Compound & Symmetry & Case & Method & Remark & Result \\
\hline
Tl(0001)/YAlO3(100) interface & - & - & ML-r²SCAN+rVV10 with HSE06 band edges & - & barrier height Φ_Bn 2.99 eV \\
Si(111) contacted by NbN & - & - & ML-r²SCAN & - & interfacial energy 0.42 J/m² \\
Cs2LiFe(CN)6 & P2_1 & - & ML-HSE & - & electronic part of the relative permittivity (ε_el) 2.47 \\
Sn5Ga3O & P6_3/mcm & - & ML-r²SCAN & - & plasma energy ħω_p 4.89 eV \\
Bi2O2(SO3) & Aem2 & - & ML-r²SCAN & - & effective mass of electrons 0.80 m₀ \\
FePt3Co2 & Cmmm & - & ML-r²SCAN & - & plasma energy ħω_p 5.76 eV \\
Tl2V4Bi2TeO19 & P-1 & - & ML-r²SCAN+rVV10 & - & effective mass of electrons 2.41 m₀ \\
amorphous P47Al30Mg18Sb5 oxynitride with 53% N & - & - & ML-r²SCAN with HSE06's shift & a learned potential made the glass; this method failed a lab check & predicted Tauc gap 4.46 eV \\
ML GaS/HfTe2 & - & - & ML-r²SCAN+rVV10 & - & unrelaxed W_sep 0.22 J/m² \\
Al6Si2Se6O25 & Fd-3m & - & ML-r²SCAN & - & elastic shear modulus 94 GPa \\
Li2ZnC2 & P-3m1 & - & ML-HSE & - & predicted E_gap 0.00 eV \\
Fm-3m Cu(100) on P63/mcm Nb5N6(10-10) & - & - & ML-r²SCAN+rVV10 & this method failed a lab check & separation work 2.98 J/m² \\
junction between CaTi0.5Sn0.5O3 and KNb0.5Ta0.5O3 grown on SrTiO3(001) & - & - & an ML model of a dielectric-dependent hybrid + SOC & this method failed a lab check & barrier height for holes going from CaSn0.5Ti0.5O3 to KTa0.5Nb0.5O3 -0.31 eV \\
BaNaSrSi2Ag3O8 & Ibca & - & ML-r²SCAN & - & clamped-ion permittivity ε_∞ computed with the r2SCAN functional 3.77 \\
TaMgO4 & C2/m & - & ML-HSE & - & ΔE_f -2.63 eV atom⁻¹ \\
Bi2RhIrSe2 & P2_1 & - & ML-r²SCAN+rVV10 & - & m_h* 0.47 m₀ \\
LiAlTiO4 & P4122 & neutral O vacancy, O-rich & ML-r²SCAN+U & - & E_form 6.44 eV \\
Fe4Pd5 & I4/mmm & (100) face & ML-r²SCAN & - & electron work function 4.34 eV \\
rhombohedral NaYS2(10-14) grown on cubic CaF2(110) & - & - & ML-r²SCAN+rVV10 & this method failed a lab check & separation work 0.91 J/m² \\
ScV2N3 & P-3m1 & - & ML-r²SCAN & - & plasma energy ħω_p 2.05 eV \\
Sr3RuO5 & Pnma & - & ML-HSE & - & predicted E_gap 1.75 eV \\
LaPtCu2 & Pmma & - & ML-r²SCAN+rVV10 & - & elastic shear modulus 29.1 GPa \\
junction between InP0.625As0.375 and AlAs grown on InP(001) & - & - & ML-HSE06 + SOC & this method failed a lab check & barrier height for electrons going from InAs0.375P0.625 to AlAs 0.50 eV \\
In3GaGe8Sb4Te24 & Fmm2 & - & ML-r²SCAN+rVV10 & - & ΔE_f -0.14 eV atom⁻¹ \\
MgAl4SiP6 & P21 & interstitial P & ML-r²SCAN+rVV10 with HSE06 band edges & further charges may be stable & (0/+) charge transition level above the VBM 1.13 eV \\
Ce3Cu4As4O2 & I4/mmm & - & ML-HSE & - & predicted E_gap 0.00 eV \\
La5MnPb3 & P-62m & - & ML-r²SCAN & - & bulk elastic modulus 46.3 GPa \\
BaCuS2 & P4/nmm & - & ML-r²SCAN+rVV10 & - & bulk elastic modulus 56 GPa \\
ZrGeTe4 & Cmc21 & Zr vacancy, in the growth that favours it most & ML-r²SCAN+rVV10 with HSE06 band edges & further charges may be stable & formation energy for E_F in the middle of the band gap 1.30 eV \\
MnNb3(AsO4)6 & P1 & - & ML-HSE & - & predicted E_gap 3.12 eV \\
Zn2O(CN2) & P-4m2 & - & ML-r²SCAN & - & bulk elastic modulus 110 GPa \\
CuTe2I bilayer & - & - & ML-r²SCAN+rVV10 & this method failed a lab check & interfacial work of separation 0.301 J/m² \\